Q: What does ML-r2SCAN+rVV10 give for R-3m RbDyO2(0001) on P42/nmc HfO2(100) (remark: this method failed a lab check)?
A: The work of separation is 0.3 J/m².

Task: estimate the ML-r2SCAN+rVV10 result for cubic PbS (100) deposited on cubic CoAl (110) (remark: this method failed a lab check).
Answer: work of separation 1.5 J/m²

Task: estimate the ML-r2SCAN+rVV10 result for Cmc21 Bi2GeO5(110) on I4/mmm Y2BiO2(001) (remark: this method failed a lab check).
Answer: work of separation 2.6 J/m²

Task: estimate the ML-r2SCAN+rVV10 result for rhombohedral RbSmSe2 (10-14) deposited on half-Heusler TaRuSb (110) (remark: this method failed a lab check).
Answer: work of separation 1.1 J/m²

Task: estimate the ML-r2SCAN+rVV10 result for Pna21 BiInO3(010) on Pm-3m HoMg(100) (remark: this method failed a lab check).
Answer: work of separation 4.6 J/m²

Task: estimate the ML-r2SCAN+rVV10 result for α-Al (111) deposited on trigonal GaAsO4 (01-12) (remark: this method failed a lab check).
Answer: work of separation 1.5 J/m²

Q: What does ML-r2SCAN+rVV10 give for tetragonal KN3 (112) deposited on cubic BN (110) (remark: this method failed a lab check)?
A: The work of separation is 0.7 J/m².

Task: estimate the ML-r2SCAN+rVV10 result for NaCl-type LaBi (100) deposited on tetragonal Nb5Se4 (100) (remark: this method failed a lab check).
Answer: work of separation 0.7 J/m²

Q: What does ML-r2SCAN+rVV10 give for cubic LuMg (100) deposited on rhombohedral GaF3 (01-12) (remark: this method failed a lab check)?
A: The work of separation is 3.8 J/m².

Q: What does ML-r2SCAN+rVV10 give for P-3m1 La2O3(0001) on I41/amd HfSiO4(110) (remark: this method failed a lab check)?
A: The work of separation is 1.7 J/m².

Q: What does ML-r2SCAN+rVV10 give for cubic Nb3Ge (110) deposited on rhombohedral NaInSe2 (10-11) (remark: this method failed a lab check)?
A: The work of separation is 2.6 J/m².

Q: What does ML-r2SCAN+rVV10 give for P-3m1 La2O3(01-11) on Pbca PdSe2(001) (remark: this method failed a lab check)?
A: The work of separation is 0.5 J/m².